Learned estimates of DFT results for materials that may not exist (not calculations).

* In2AlAsP2 (P1): ML-hybrid DFT (HSE06) estimated band gap 1.87 eV